Surrogate-model predictions for known or invented materials (not simulated directly)

When GeN₄Y₂Zn (R32) is calculated with ML-r²SCAN, the ΔE_f is -0.96 eV/atom.

When CaO₄SnZn (Imma) is calculated with ML-r²SCAN, the ε_∞ (r2SCAN) is 3.72.

We ran ML-r²SCAN on a neutral N vacancy in Sn3SbN (Cmcm) (N-rich) and found that its formation energy E_f is 0.85 eV.

We ran ML-HSE on vanadium at the indium position in AlAs₂In (I4̄2d) (remark: further charges may be stable) and found that its trap level E_t − E_v (0/1-) is 1.39 eV.

We ran ML-HSE on CuK₃O₃ (P1̄) and found that its predicted band-gap energy is 2.83 eV.

When the indium phosphide–GaSb₀.₆₈₇₅As₀.₃₁₂₅ heterointerface grown on InAs₀.₁₂₅P₀.₈₇₅(001) is calculated with ML-HSE06 with spin–orbit coupling (remark: this method failed a lab check), the electron barrier from InP into GaAs₀.₃₁₂₅Sb₀.₆₈₇₅ is 0.25 eV.

When zirconium dihydride (101) (I4/mmm) on top of tungsten(111) (Im3̄m) is calculated with ML-r2SCAN+rVV10 (remark: this method failed a lab check), the ideal work of separation is 3.43 J m-2.

When Cl₅Pb₂Tl (I4/mcm) is calculated with ML-r2SCAN and r2SCAN+rVV10, the ε_∞ is 4.63.

When rubidium hexachloroplatinate (100) (Fm3̄m) on top of zinc pyrovanadate (110) (C2/m) is calculated with ML-r2SCAN+rVV10 (remark: this method failed a lab check), the ideal work of separation is 0.24 J m-2.

When zinc oxide (112̄0) (P6₃mc) on top of hafnium silicate (100) (I4₁/amd) is calculated with ML-r2SCAN+rVV10 (remark: this method failed a lab check), the ideal work of separation is 1.21 J m-2.

When a phosphorus-on-magnesium antisite in MgP₂Si (Pmc2₁) is calculated with ML-r2SCAN with HSE06 band edges (remark: further charges may be stable), the trap level E_t − E_v (0/1-) is 1.35 eV.

We ran ML-r2SCAN+rVV10 with HSE06 band edges on a zirconium nitride (100) (Fm3̄m) contact on silica(101̄0) (P3₂21) (remark: this method failed a lab check) and found that its φ_Bn is 2.93 eV.